NbS on GaN(0001) / ML-r2SCAN with HSE06 band edges (remark: this method failed a lab check) / Schottky barrier height for electrons 0.08 eV